Surrogate-model predictions

| formula | case | theory | hopping barrier for long-range diffusion [eV] |
|---|---|---|---|
| quartz-type GeO2 | diffusing Ag interstitials carrying total charge +2 | ML-estimated HSE06 | 0.32 |